Within ML-r2SCAN with HSE06 band edges, the point defect La<sub>Sr</sub> in Sr<sub>6</sub>GdAl(GaO<sub>3</sub>)<sub>6</sub> [R-3, no. 148] (growth conditions giving the lowest defect formation energy) (remark: further charges may be stable) is found to have a formation energy with Fermi level in mid gap of -0.72 eV.

Within ML-HSE06 hybrid DFT, GaSb<sub>3</sub>(PO<sub>4</sub>)<sub>6</sub> [R3, no. 146] is found to have an electronic permittivity of 2.69.

RbSc<sub>5</sub>S<sub>8</sub> [C2/m, no. 12] was studied in ML-r2SCAN+rVV10, where its mean electron effective mass equals 1.04 electron masses.

Within ML-r2SCAN meta-GGA, Sr<sub>2</sub>Pd<sub>10</sub>H [Cmm2, no. 35] is found to have a plasma frequency of 3.26 eV.

the In<sub>0.25</sub>Al<sub>0.3125</sub>Ga<sub>0.4375</sub>N/Ga<sub>0.6875</sub>Al<sub>0.3125</sub>N heterojunction, (10−10) orientation, at the in-plane lattice constant of AlN was studied in ML-HSE06 with spin–orbit coupling (remark: this method failed a lab check), where its hole barrier from the first layer into the second equals 0.33 eV.

Within ML-r2SCAN+D3, amorphous Ge–Si–S (10 at.% Ge, 11 at.% Si and 79 at.% S) (remark: a learned potential made the glass) is found to have an estimated gap without tail states of 2.55 eV.

Within ML-r2SCAN+rVV10 with HSE06 band edges, the cubic KBr(110)/cubic ZnS(110) heterointerface is found to have a valence offset (film less substrate) of -1.19 eV.

a LuTa/a-SiO<sub>2</sub> gate stack was studied in ML-r2SCAN meta-GGA (remark: a learned potential made the glass; this method failed a lab check), where its effective work function equals 3.30 eV.

the LiGaO<sub>2</sub>(010) (β-NaFeO2 type)–Pt(111) interface was studied in ML-r2SCAN+rVV10 with HSE06 band edges, where its electron barrier equals 2.18 eV.

the WB(112) (α-MoB type)–RuAl(110) interface was studied in ML-r2SCAN+rVV10 (remark: this method failed a lab check), where its work of separation equals 4.40 J/m².

Within ML-r2SCAN+rVV10, ScTaF<sub>8</sub> [P-1, no. 2] is found to have a formation energy of -3.80 eV per atom.

Within ML-r2SCAN+rVV10, without spin-orbit coupling, averaged at 300 K, over all directions, YScS<sub>3</sub> [Pnma, no. 62] is found to have a mean hole mass of 0.68 mₑ.

The (31-1) surface plane of TaCoB [P2<sub>1</sub>/m, no. 11] was studied in ML-r2SCAN meta-GGA, where its work function equals 4.58 eV.

Within ML-HSE06 hybrid DFT, a nitrogen-on-sulfur substitution (N_S) in Sm3MnAlS7 [P63] (remark: further charges may be stable; 4f levels left out) is found to have a transition level above valence band (0/-1) of 0.48 eV.

AgCdF4 [P21/c] was studied in ML-r2SCAN meta-GGA (remark: without LO-TO splitting), where its highest zone-center phonon frequency equals 472 cm⁻¹.

Within ML-r2SCAN with HSE06 band edges, the point defect Pt<sub>Mg</sub> in Mg<sub>2</sub>In<sub>2</sub>S<sub>5</sub> [P-43n, no. 218] (growth conditions giving the lowest defect formation energy) (remark: further charges may be stable) is found to have a formation energy with Fermi level in mid gap of 1.49 eV.

Within ML-r2SCAN meta-GGA, Na<sub>16</sub>SnGeO<sub>12</sub> [Pa-3, no. 205] is found to have a formation energy of -1.60 eV per atom.

Ag<sub>2</sub>ZrF<sub>6</sub> [P-31m, no. 162] (calculated at 300 K) was studied in ML-r2SCAN meta-GGA, where its isotopically pure lattice thermal conductivity equals 0.91 W/(m K).

the ScAg<sub>4</sub>/AlN(000-1) contact was studied in ML-r2SCAN with HSE06 band edges (remark: this method failed a lab check), where its electron barrier equals 2.24 eV.

Ag migration by the interstitial mechanism in AgZnSeI [Pmma] (charge: 1, path: the easiest) was studied in ML-r2SCAN+rVV10 on a learned potential's paths, where its migration barrier equals 0.08 eV.

Within ML-r2SCAN meta-GGA, Nb<sub>3</sub>Tl<sub>2</sub>Co<sub>2</sub>Cu<sub>2</sub>Sn<sub>3</sub> [P2/m, no. 10] is found to have a plasma frequency of 2.33 eV.

the Bi<sub>0.5</sub>Y<sub>0.5</sub>ScO<sub>3</sub>/Ca<sub>0.5</sub>Ba<sub>0.5</sub>SnO<sub>3</sub> heterojunction, (001) orientation, at the in-plane lattice constant of AgSbO<sub>3</sub> was studied in an ML model of a dielectric-dependent hybrid with spin–orbit coupling (remark: this method failed a lab check), where its electron barrier from the first layer into the second equals -1.60 eV.

a cubic ZnTe(111)A/tetragonal SrO<sub>2</sub>(001) stack was studied in ML-r2SCAN+rVV10 (remark: this method failed a lab check), where its work of separation equals 0.43 J/m².

Within ML-r2SCAN with HSE06's shift, amorphous ZrBaON (28.4 at.% Zr, 10.5 at.% Ba, 48.9 at.% O and 12.2 at.% N) (remark: a learned potential made the glass; this method failed a lab check) is found to have an estimated Tauc gap of 3.65 eV.